1. zinc selenide/InₓAl₁₋ₓP (x = 0.25) interface on a (001) In₀.₂₅Al₀.₇₅As substrate: ML-HSE06 with spin–orbit coupling (remark: this method failed a lab check) conduction band step from the first layer to the second layer -0.05 eV
2. La₂Si₂O₇ (space group Fddd, No. 70): ML-hybrid DFT (HSE06) optical permittivity ε_opt 3.05
3. Cs2Ca6Pd2PbSb3 (space group P4mm): ML-r2SCAN+rVV10 formation energy from the elements -0.88 eV atom⁻¹
4. amorphous La33Sb26Sr21Ta20 oxide: ML-DFT (r2SCAN) (remark: a learned potential made the glass) energy of formation per atom -2.98 eV atom⁻¹
5. W2MoS6 (space group P3m1): ML-hybrid DFT (HSE06) optical permittivity ε_opt 10.4
6. AlN (space group Fm3̄m, No. 225), Be_Al: ML-r2SCAN with HSE06 band edges (remark: further charges may be stable) (0/-1) CTL above the VBM 0.37 eV
7. Sn₃(AsO₄)₂(102̄) surface (space group P2₁/c, No. 14), from the bulk band edges: ML-DFT (r2SCAN) IP 5.98 eV
8. BaIn₂ (space group Imma, No. 74): ML-DFT (r2SCAN) room-temperature resistivity 41.4 uOhm cm
9. Mn₂Pd₃Pt₃ (space group Pmmm, No. 47): ML-DFT (r2SCAN) formation energy from the elements -0.43 eV atom⁻¹
10. a-Ge₀.₃₄P₀.₁₂Te₀.₃₂Se₀.₂₂: ML-r2SCAN with HSE06's shift (remark: a learned potential made the glass; this method failed a lab check) predicted optical band gap (Tauc) 0.64 eV
11. NpPd2Ga (space group Fm-3m): ML-r2SCAN, from the Fermi surface average Drude plasma frequency 4.04 eV
12. Y₂Zn₅Si (space group Cmcm, No. 63): ML-DFT (r2SCAN) formation energy from the elements -0.51 eV atom⁻¹
13. YbCuSb (space group P-62m): ML-PBEsol with spin–orbit coupling room-temperature resistivity 37.8 uOhm cm
14. CsKMgI₄ (space group P2₁/m, No. 11): ML-hybrid DFT (HSE06) predicted VBM–CBM gap 4.59 eV
15. Fm-3m NaCl(100) on P21/c La2SiO5(010): ML-r2SCAN+rVV10 (remark: this method failed a lab check) separation work 0.53 J/m2
16. a-Ge₀.₄₈Te₀.₂₈Se₀.₂₄: ML-r2SCAN+rVV10 (remark: a learned potential made the glass) ΔE_form -0.02 eV atom⁻¹
17. cubic TiIr₃(110)/cuprite cuprous oxide (110) stack: ML-r2SCAN+rVV10 (remark: this method failed a lab check) separation work 3.33 J/m2
18. La₄Co₄Te₃SeO₂₄ (space group C2, No. 5): ML-r2SCAN+U mh* 14.5 mₑ
19. a-Zn₀.₇In₀.₁₈Sn₀.₁₂Ox: ML-r2SCAN+rVV10 (remark: a learned potential made the glass) ΔE_form -1.63 eV atom⁻¹
20. Ca₅Ge₃ on a zinc oxide (0001) substrate: ML-DFT (r2SCAN) interface energy per unit area -1.97 J/m2
21. orthorhombic nickel germanide (101)/rock-salt potassium hydride (100): ML-r2SCAN+rVV10 with HSE06 band edges (remark: this method failed a lab check) φBn 1.40 eV
22. AlHfNbO₆(101̄) surface (space group P2₁/c, No. 14), from the bulk band edges: ML-DFT (r2SCAN) IP 7.39 eV
23. GdBiBr6 (space group C2): ML-r2SCAN+rVV10 predicted VBM–CBM gap 3.23 eV
24. amorphous As53Ge9S38: an ML model of a learned potential ρ_mass 3.53 g/cm³
25. AgZn₂InO₄ (space group I4̄2m, No. 121): ML-DFT (r2SCAN) isotope-pure κph at T = 300 K, averaged over directions (BTE, r2SCAN) 2.91 W/mK
26. ZrV₂O₆ (space group Pbam, No. 55): ML-r2SCAN+U mh* 5.2 mₑ
27. cubic cadmium fluoride (110)/monoclinic tantalum oxynitride (100) heterointerface, fit 2: ML-r2SCAN+rVV10 with HSE06 band edges valence band step from the substrate to the film -2.67 eV
28. DyPt₄In (space group F4̄3m, No. 216): ML-DFT (r2SCAN) plasma energy ħω_p 3.71 eV
29. Y₂O₂Se (space group C2/c, No. 15): ML-DFT (r2SCAN) bulk modulus K 99 GPa
30. U2Zr3Si4 (space group P21/c), (11-3) surface: ML-DFT (r2SCAN) surface formation energy 1.79 J/m2
31. Ni5ZnPd3 (space group I4mm), neutral Zn vacancy, Zn-rich: ML-DFT (r2SCAN) energy of formation 2.07 eV
32. MoNi₄ on a gallium nitride (0001̄) substrate: ML-DFT (r2SCAN) interface energy per unit area 2.14 J/m2